Estimates, from a fitted model

# ML-estimated second-order elastic constant C11 [GPa]; ML-estimated volume per atom [Å³]; ML-estimated temperature of fusion [kelvin]; ML-estimated bulk modulus [GPa]
NdYB8C2 | 423, 9.90, 2672, 174
DyTi4Bi12 | 108, 26.2, 1069, 67
Ti0.03V0.97 | 229, 13.95, 2054, 162
Gd2Sb7 | 91, 27.9, 1205, 52
Ce0.8Y0.2B6.2 | 463, 10.01, 2829, 173
Pd0.05Rh0.95 | 406, 13.86, 2042, 262
Na3Cr2I9 | 26.3, 35.4, 725, 13.9
Gd3Nb2ClO9 | 202, 13.91, 2042, 129
Ta0.47W0.53 | 379, 16.78, 3302, 252
Ti0.68Er0.32 | 112, 21.4, 1582, 75
Ho2CuO4 | 311, 12.24, 2051, 149
B2CCo2Y (I4/mmm) | 307, 10.88, 1939, 192
Cd0.95Hg0.05Te | 54, 33.3, 1260, 40.6
La2Mn2O7 | 255, 11.84, 1909, 161
Li0.96Ni0.04Rh | 174, 13.06, 1230, 115
CeRu1.88Rh0.12Si2 (I4/mmm) | 227, 17.03, 2052, 127
PbMg0.5Nb0.5O3 | 177, 12.95, 1600, 115
Al0.87Pt3.13 | 340, 14.57, 1777, 258
Ba0.76As0.24 | 25.3, 48.4, 1070, 14.4
Si2HgO5 | 149, 13.51, 959, 67
Sn0.89Ge0.11 | 72, 28.6, 516, 51
In0.39Sn0.61Te (Fm-3m) | 85, 31.5, 862, 37.6
Rb10GeBi6Br30 | 24.9, 36.6, 868, 14.0
Ag0.97Cu0.03 | 127, 16.92, 1188, 105